## Rb2NaInF6 (110) surface [Immm], from the bulk band edges
ML-r2SCAN+U results
VBM depth below vacuum: 8.31 eV

## glassy Si0.56Y0.29Hf0.15O0.833N0.681
ML-DFT (r2SCAN) results
remark: a learned potential made the glass
εs: 13.0

## Y2Ni3PdP4 [P-4m2]
ML-DFT (r2SCAN) results
shear modulus: 63 GPa

## amorphous Si10Ge8Se82
ML-DFT (r2SCAN) results
remark: a learned potential made the glass
εs: 7.17

## film of Ti0.9Lu0.1O1.95 on GaN
ML-r2SCAN with hybrid band edges results
remark: a learned potential made the glass; this method failed a lab check
CBM of Ti0.9Lu0.1O1.95 relative to GaN: 0.64 eV

## LiBiGa4O8 [Cc]
ML-r2SCAN+rVV10 results
formation energy: -1.98 eV/atom

## Si/In0.3125Al0.5625Ga0.125P on Ge(110)
ML-HSE06 with spin–orbit coupling results
remark: this method failed a lab check
VBM of Si relative to In0.3125Al0.5625Ga0.125P: 0.61 eV

## CsTl2CdF5 [Immm]
ML-DFT (PBEsol) results
predicted band-gap energy: 3.30 eV

## Fe2MoO6 [Pca21]
ML-DFT (PBEsol) results
shear modulus: 52 GPa

## glassy (Al2O3)0.307(SiO2)0.549(MgO)0.144
ML-r2SCAN with HSE06's shift results
remark: a learned potential made the glass; this method failed a lab check
predicted Tauc band gap: 6.07 eV

## Zr10InNi10Au2 [P1]
ML-DFT (r2SCAN) results
formation energy: -0.44 eV/atom

## In2Al3N5 [P4], neutral V(N) defect, nitrogen-rich environment
ML-DFT (r2SCAN) results
formation energy: 2.24 eV

## MoNi3/Ge(100)
ML-r2SCAN with HSE06 band edges results
remark: this method failed a lab check
n-type Schottky barrier: 0.58 eV

## glassy Ge25As22Se2S51 (at.%)
ML-hybrid DFT (HSE06) results
remark: a learned potential made the glass
predicted energy gap excluding band tails: 2.51 eV

## Mo3W3Se7 [P4/mmm]
ML-r2SCAN, from the Fermi surface results
mean free-carrier plasma frequency ωpl: 1.32 eV

## Ta3Mn on top of ZrO2
ML-DFT (r2SCAN) results
remark: a learned potential made the glass; this method failed a lab check
effective work function of the metal on the dielectric: 3.95 eV

## Cmc21 Gd3GaO6(110) with a Fm-3m ZrN(100) overlayer
ML-r2SCAN+rVV10 with HSE06 band edges results
remark: this method failed a lab check; 4f levels left out
n-type Schottky barrier: 0.97 eV

## gold, Zn in dilute solid solution
ML-DFT (r2SCAN) results
ΔH_sol (elemental solute reference): -0.53 eV

## BL BiS2
ML-r2SCAN+rVV10 results
remark: this method failed a lab check
work of separation: 0.374 J/m^2

## Gd2C2BrCl [Pmma]
ML-r2SCAN+rVV10 results
predicted band-gap energy: 0.00 eV

## film of P3121 AlPO4(0001) on R3m Sb2TeSe2(0001)
ML-r2SCAN+rVV10 with HSE06 band edges results
VBM of AlPO4 relative to Sb2TeSe2: -3.19 eV

## EuCuTe [P63/mmc], neutral V(Te) defect, tellurium-rich environment
ML-DFT (r2SCAN) results
formation energy: 4.09 eV

## Pt3Y on top of ZrO2
ML-DFT (r2SCAN) results
remark: a learned potential made the glass; this method failed a lab check
effective work function of the metal on the dielectric: 4.41 eV

## Na4NbVS3O4 [Cmc21]
ML-DD-RSH-CAM with spin-orbit coupling results
predicted band-gap energy: 4.43 eV